# Values estimated by a neural network for materials that may not exist (not first-principles results)

LiIn5Cl6 (space group C2/m), (20-1) surface by ML-r2SCAN+rVV10 => specific surface energy 0.19 J/m^2
Mn2ThO6 (space group P-31m), (2-1-11) surface by ML-r2SCAN+U => specific surface energy 1.31 J/m^2
Hf3N4 (space group P-1), (010) surface by ML-GGA-PBEsol => specific surface energy 1.56 J/m^2
HfNbAl (space group I4/mmm), (001) surface by ML-r2SCAN meta-GGA => specific surface energy 1.78 J/m^2
LiFeSe2 (space group I-42d), (102) surface by ML-r2SCAN meta-GGA => specific surface energy 0.49 J/m^2
TaNiPt (space group I4mm), (112) surface by ML-r2SCAN meta-GGA => specific surface energy 2.37 J/m^2
Rb3AgF7 (space group P4/mbm), (100) surface by ML-r2SCAN meta-GGA => specific surface energy 0.23 J/m^2
KNi2S3 (space group R-3m), (0001) surface by ML-r2SCAN+rVV10 => specific surface energy 0.31 J/m^2
La3Zn4Sn4 (space group Immm), (011) surface by ML-r2SCAN meta-GGA => specific surface energy 0.81 J/m^2
RbGdRu4Se4 (space group P4/mmm), (101) surface by ML-r2SCAN meta-GGA => specific surface energy 0.74 J/m^2
PrNb4Al (space group P4/mmm), (001) surface by ML-DFT-LDA => specific surface energy 1.27 J/m^2
TbHfW4 (space group F-43m), (211) surface by ML-r2SCAN meta-GGA => specific surface energy 2.75 J/m^2
PrZrCl7 (space group P21), (10-2) surface by ML-r2SCAN+rVV10 => specific surface energy 0.16 J/m^2
AlVBO4 (space group Imma), (001) surface by ML-r2SCAN meta-GGA => specific surface energy 1.34 J/m^2
MnZn2 (space group Fd-3m), (311) surface by ML-r2SCAN meta-GGA => specific surface energy 1.38 J/m^2
La2CoAs3 (space group Immm), (101) surface by ML-r2SCAN meta-GGA => specific surface energy 0.87 J/m^2